Machine-learning estimates, not calculations

formula	functional	remark	work of separation [J/m²]
P6222 NbSi2(0001) on Fm-3m Al(111)	ML-predicted r2SCAN+rVV10	-	3.1
cubic C(111)/TlSbTe2(0001) interface	ML-predicted r2SCAN+rVV10	-	1.1
LaCuO3(01-12)/PdTe(10-10) interface	ML-predicted r2SCAN+rVV10	-	1.5
CeO2(110)/ZnGeAs2(110) interface	ML-predicted r2SCAN+rVV10	-	1.4
P-4m2 HgCdTe2(112) [zincblende (110)] on I-42m Cu2HgGeS4(110)	ML-predicted r2SCAN+rVV10	-	0.4
Pm-3m LuMg(100) on Cmc21 BaZnF4(110)	ML-predicted r2SCAN+rVV10	this method failed a lab check: work of separation	2.7
ScAlN2(010) [wurtzite (10-10)]/BiNbO4(010) interface	ML-predicted r2SCAN+rVV10	-	1.7
Sn(101)/MgCN2(11-20) interface	ML-predicted r2SCAN+rVV10	this method failed a lab check: work of separation	0.4
AlB2-type YSi2(11-20)/Mg(10-10) interface	ML-predicted r2SCAN+rVV10	-	1.3
NbAu2(10-10)/Pd3B(110) interface	ML-predicted r2SCAN+rVV10	-	4.2
I4/mcm W5Si3(110) on P3221 SiO2(01-11)	ML-predicted r2SCAN+rVV10	this method failed a lab check: work of separation	2.1
In(001)/Pt(100) interface	ML-predicted r2SCAN+rVV10	-	3.8
Pm-3m LaMg(111) on Pm-3m BaMoO3(100)	ML-predicted r2SCAN+rVV10	-	3
IrSi(011)/Pt3Sn(111) interface	ML-predicted r2SCAN+rVV10	this method has passed no lab check, and failed one on pairs that react	3
RbHoSe2(0001)/KErS2(0001) interface	ML-predicted r2SCAN+rVV10	-	1.3
Fd-3m La2Sn2O7(100) on I-42m Cu2HgGeS4(001)	ML-predicted r2SCAN+rVV10	-	1.5